Surrogate-model predictions (not simulated directly):

Cr4FeLiS8 (space group F-43m) by ML-r2SCAN shifted to the HSE06 gap => refractive index in the long-wavelength limit 3.00